Estimates, from a fitted model

For each compound: ML-estimated lattice constant a [angstroms]; ML-estimated average volume per atom [Å³]; ML-estimated thermal conductivity [W m⁻¹ K⁻¹]; ML-estimated volume modulus [GPa]
V2.36Co0.64Si (Pm-3n, no. 223) 6.3, 12.7, 13.8, 198
YSnPt6 (P4/mmm, no. 123) 4.09, 16.6, 16.7, 199
La4CI6O (R3m, no. 160) 9.3, 35, 0.81, 26.7
Sr3TiSb5 (P63/mcm, no. 193) 9.8, 29, 4.08, 46.1